Estimates, from a fitted model

For each compound: ML-estimated band gap [eV]; ML-estimated Debye temperature Θ_D [K]; ML-estimated mean atomic volume [Å³/atom]
Ba1.2348Ca0.5292H2.529I = 3.1, 221, 22.3
MgAlF5 = 11.9, 618, 11.24
Ba6O11 = 3.8, 322, 16.67
Bi4S2.4Br0.6O3 = 1.5, 193, 20.6
manganese zinc sulfide (Mn2ZnS3) = 3.1, 304, 20.6
lithium nickel oxide (Li0.1Ni0.9O) = 3.8, 601, 9.08
Ca0.9P0.1O = 5.9, 630, 13.78
Gd2Ag2SnGe5Te12 = 0.60, 182, 28.8
Er0.99Cr1.01Te2S = 0.31, 220, 24.4
cesium gadolinium cadmium sulfide (CsGdCdS3) = 3.5, 196, 28.3
gadolinium scandium telluride (Gd3.5Sc0.5Te6) = 0.51, 198, 30.7
As4(TeS)3 = 1.2, 189, 25.9
KP0.72Nb0.28O3 = 4.0, 342, 15.46
Mn2Co8SiBr4O26 = 2.2, 341, 13.34
Cs2SrSe2(H2O)2 = 3.5, 166, 21.4
Zn5Fe3O9F = 2.4, 473, 10.87
PRbTe6 = 1.3, 127, 35.7
Ba2GeS3.96Se0.04 = 3.1, 212, 27.2
cerium copper sulfide (Ce1.6Cu0.4S2.6) = 1.7, 287, 22.9
K2Ta0.1Nb0.9CuS4 = 2.7, 207, 26.3
RbBi3S2O11 = 3.5, 274, 14.56
Ba1.5516Sr0.1724H2.447Cl = 3.3, 249, 20.9
Ga0.5Eu0.001N1.499 = 3.5, 401, 13.51
HgTeMg0.01I0.99 = 1.8, 112, 35.9